A fitted model's guesses for materials that may not exist (not simulated directly):

Crystal	Functional	Remark	Index of refraction (n) for 633 nm light
Te0.56In0.44O0.71N0.71 glass	ML-r2SCAN with HSE06's shift	a learned potential made the glass; this method failed a lab check	2.25
Si0.73Zn0.27O0.52N0.81 glass	ML-r2SCAN with HSE06's shift	a learned potential made the glass; this method failed a lab check	1.91
Si0.78Y0.15Ca0.07O0.59N0.85 glass	ML-r2SCAN with HSE06's shift	a learned potential made the glass; this method failed a lab check	1.91
Ga2O3-SnO2-In2O3-ZnO glass (32.1 mol% Ga2O3, 10.7 mol% In2O3 and 8.6 mol% ZnO, balance SnO2)	ML-r2SCAN with HSE06's shift	a learned potential made the glass; this method failed a lab check	2.01